Machine-learning estimates, not calculations

P6_3/mmc Ti(0001)/P6_3/mmc Sr(0001)
functional: ML-r²SCAN+rVV10
interfacial work of separation: 1.92 J m-2